Crystal, Space group, Method, Remark, Result
Cu2Ga6YSr, No. 81, ML-r2SCAN, -, modulus of rigidity (G) 41.0 GPa
non-crystalline Si52Ni35B13 (mass density 2.741 g cm⁻³), -, ML-r²SCAN+rVV10, a learned potential made the glass, formation energy relative to the pure elements 0.06 eV per atom
Pbca PdSe2(001) on P63mc BeO(10-10), -, ML-r²SCAN+rVV10 with HSE06 band edges, -, valence band offset (film relative to the substrate) 3.35 eV
amorphous Bi85Y15 oxynitride with 25% N, -, ML-r²SCAN+rVV10, a learned potential made the glass, Young's modulus (Y) 48.7 GPa